formula & functional & remark & electron barrier from the first layer into the second [eV] \\
\hline
Si₁₋ₓSnₓ (x = 0.09375)/Si₀.₇₈₁₂₅Ge₀.₁₅₆₂₅Sn₀.₀₆₂₅ heterostructure, pseudomorphic on Si₀.₉₆Ge₀.₀₄(001) & ML-HSE06 + SOC & this method failed a lab check & 0.1 \\
In₀.₁₈₇₅Ga₀.₈₁₂₅P₀.₅Sb₀.₅/GaAs heterostructure, pseudomorphic on In₀.₂₅Al₀.₇₅P(001) & ML-HSE06 + SOC & this method failed a lab check & -0.1 \\
In₀.₁₈₇₅Al₀.₆₈₇₅Ga₀.₁₂₅As/Zn₀.₂₅Cd₀.₃₁₂₅Mg₀.₄₃₇₅S₀.₅Se₀.₅ heterostructure, pseudomorphic on GaAs(001) & ML-HSE06 + SOC & this method failed a lab check & -0.4 \\
InₓGa₁₋ₓP (x = 0.4375)/AlP heterostructure, pseudomorphic on GaP(001) & ML-HSE06 + SOC & this method failed a lab check & -0.5 \\
Si₀.₇₅Ge₀.₁₂₅Sn₀.₁₂₅/Si₁₋ₓGeₓ (x = 0.75) heterostructure, pseudomorphic on Si₀.₇₅Ge₀.₂₅(001) & ML-HSE06 + SOC & this method failed a lab check & 0.3 \\
In0.6875Ga0.3125P/In0.4375Al0.5625As0.3125P0.1875Sb0.5 on CdS(001) & ML-HSE06 + SOC & this method failed a lab check & 0.5 \\
In₀.₅Al₀.₃₁₂₅Ga₀.₁₈₇₅As/AlAs₁₋ₓSbₓ (x = 0.75) heterostructure, pseudomorphic on InAs₀.₆₈₇₅Sb₀.₃₁₂₅(001) & ML-HSE06 + SOC & this method failed a lab check & 0.9 \\
In₀.₅Al₀.₁₈₇₅Ga₀.₃₁₂₅As/InₓAl₁₋ₓAs (x = 0.9375) heterostructure, pseudomorphic on GaSb(110) & ML-HSE06 + SOC & this method failed a lab check & 0.0 \\
Al0.75Ga0.25Sb/InSb on In0.5625Al0.4375Sb(001) & ML-HSE06 + SOC & this method failed a lab check & -0.6 \\
MgTe/AlAs on InP(110) & ML-HSE06 + SOC & this method failed a lab check & -0.3 \\
HgₓCd₁₋ₓS (x = 0.5)/AlAs₁₋ₓSbₓ (x = 0.375) heterostructure, pseudomorphic on GaAs(001) & ML-HSE06 + SOC & this method failed a lab check & 1.2 \\
In₀.₁₈₇₅Al₀.₃₁₂₅Ga₀.₅As/ZnSe heterostructure, pseudomorphic on GaAs(110) & ML-HSE06 + SOC & this method failed a lab check & -0.1 \\
ZnₓCd₁₋ₓSe (x = 0.3125)/In₀.₀₆₂₅Al₀.₈₁₂₅Ga₀.₁₂₅As₀.₁₈₇₅Sb₀.₈₁₂₅ heterostructure, pseudomorphic on AlAs₀.₉₉Sb₀.₀₁(110) & ML-HSE06 + SOC & this method failed a lab check & 0.4 \\
MgS₀.₁₂₅Se₀.₈₁₂₅Te₀.₀₆₂₅/Si₁₋ₓGeₓ (x = 0.84375) heterostructure, pseudomorphic on Si₀.₈₇₅Ge₀.₁₂₅(001) & ML-HSE06 + SOC & this method failed a lab check & -0.1 \\
Al0.6875Ga0.3125As/Hg0.25Mg0.75S on GaAs(001) & ML-HSE06 + SOC & this method failed a lab check & -0.7 \\
Ge₁₋ₓSnₓ (x = 0.125)/AlₓGa₁₋ₓP (x = 0.8125) heterostructure, pseudomorphic on Si₀.₂₅Ge₀.₇₅(110) & ML-HSE06 + SOC & this method failed a lab check & 0.1 \\
In₀.₁₂₅Ga₀.₈₇₅As₀.₈₁₂₅P₀.₁₈₇₅/InₓGa₁₋ₓAs (x = 0.1875) heterostructure, pseudomorphic on AlAs₀.₉₃₇₅Sb₀.₀₆₂₅(001) & ML-HSE06 + SOC & this method failed a lab check & -0.2 \\
In0.75Ga0.25As0.5P0.5/InAs on InP(001) & ML-HSE06 + SOC & this method failed a lab check & -0.3 \\
InₓAl₁₋ₓP (x = 0.25)/GaAs₁₋ₓPₓ (x = 0.1875) heterostructure, pseudomorphic on GaP(001) & ML-HSE06 + SOC & this method failed a lab check & 0.5 \\
Zn₀.₁₈₇₅Mg₀.₈₁₂₅Se₀.₆₂₅Te₀.₃₇₅/InAs heterostructure, pseudomorphic on AlSb(001) & ML-HSE06 + SOC & this method failed a lab check & -1.4 \\
Al₀.₀₆₂₅Ga₀.₉₃₇₅As₀.₅₆₂₅Sb₀.₄₃₇₅/HgₓZn₁₋ₓS (x = 0.125) heterostructure, pseudomorphic on GaAs(001) & ML-HSE06 + SOC & this method failed a lab check & -0.2 \\
InₓGa₁₋ₓP (x = 0.5)/AlAs₁₋ₓPₓ (x = 0.5625) heterostructure, pseudomorphic on GaAs(001) & ML-HSE06 + SOC & this method failed a lab check & -0.3 \\
GaAs₁₋ₓSbₓ (x = 0.6875)/InSb heterostructure, pseudomorphic on In₀.₅Al₀.₅Sb(001) & ML-HSE06 + SOC & this method failed a lab check & 0.4 \\
GaAs/Al0.0625Ga0.9375P on GaAs(001) & ML-HSE06 + SOC & this method failed a lab check & 0.0 \\